# Neural-network predictions for materials that may not exist

At the ML-DFT (r2SCAN) level, chromium gallium nitride (Cr₂GaN) [P6₃/mmc] shows a Young's modulus (Y) of 252 GPa. According to ML-DFT (r2SCAN), the W-Mn-Pd compound WMnPd₁₄ [P4/mmm] has a B of 190 GPa.